Machine-learning estimates, not calculations

film of niobium gallium carbide (0001) on Sr₂Ru₃O₁₀(100) by estimated r2SCAN+rVV10 → work of interfacial separation 4.6 J/m^2